an ML model of a dielectric-dependent hybrid+SOC gives the interface of PbSnO3 with YInO3 on a (001) BaSnO3 substrate (remark: this method failed a lab check) a VBO (PbSnO3 − YInO3) of 0.43 eV.

an ML model of a dielectric-dependent hybrid+SOC predicts that β-Al1.25Ga0.75O3/β-Al1.5In0.25Ga0.25O3 on β-Al0.75Ga1.25O3(−201) (remark: this method failed a lab check) has a VBO (β-Al1.25Ga0.75O3 − β-Al1.5In0.25Ga0.25O3) of -0.18 eV.

an ML model of a dielectric-dependent hybrid+SOC predicts that SrTiO3/Ba0.5Sr0.5GeO3 on CaZrO3(001) (remark: this method failed a lab check) has a VBO (SrTiO3 − Ba0.5Sr0.5GeO3) of 0.06 eV.

an ML model of a dielectric-dependent hybrid+SOC predicts that Sr0.5Pb0.5ZrO3/PbHfO3 on Ba0.5Pb0.5Hf0.75Ge0.25O3(001) (remark: this method failed a lab check) has a VBO (Sr0.5Pb0.5ZrO3 − PbHfO3) of 0.09 eV.